Surrogate-model predictions

| compound | method | separation work [J/m²] |
|---|---|---|
| Fm-3m Co2FeAl(111) on P6222 TaGe2(10-10) | ML-estimated r2SCAN+rVV10 | 4.05 |